Estimated by a model fitted to DFT

Calculations on the nearest-neighbour configuration of B occupying one Si site and substitutional As on the Si site in α-quartz SiO2 with ML-estimated HSE06 yield a binding energy (positive if they attract) (As_Si(+1) + B_Si(0) → As_Si–B_Si(+1)) of 0.28 eV.

With estimated HSE06, we obtain for the N_As-Na_Ga complex in zinc-blende GaAs [F-43m] a binding energy associated with N_As(0) + Na_Ga(0) → N_As–Na_Ga(0) of 0.96 eV.

Calculations on Ta on the Hf sublattice immediately neighbouring the Sn_Hf substitutional defect in polar orthorhombic HfO2 [Pca21] with ML-estimated HSE06 yield a neutral complex dissociation energy of 0.1 eV.

With estimated HSE06, we obtain for one N atom in an interstitial position and substitutional Sc on the Al site on neighbouring sites in α-Al2O3 [R-3c] a binding energy in the neutral charge state of 0.4 eV.

Calculations on Nb on Al's site next to a vacancy of N in wurtzite AlN with ML-estimated HSE06 yield a pair binding energy (Nb_Al(0) + v_N(+1) → Nb_Al–v_N(+1)) of 1.7 eV.

With surrogate HSE06, we obtain for a complex of a Cu atom occupying a Ga site and substitutional Se on the N sublattice in α-GaN a complex binding energy for total charge -1 of 1.61 eV.

Calculations on a nearest-neighbor pair of Si replacing a Ga atom and a Si atom occupying a Ga site in β-Ga2O3 with ML-estimated HSE06 yield a binding energy with the Fermi level at mid-gap of -0.3 eV.

With ML-estimated HSE06, we obtain for the Na_C-H_i complex in 3C-SiC [F-43m] a binding energy (positive if they attract) (Na_C(-1) + H_i(+1) → Na_C–H_i(0)) of 2.26 eV.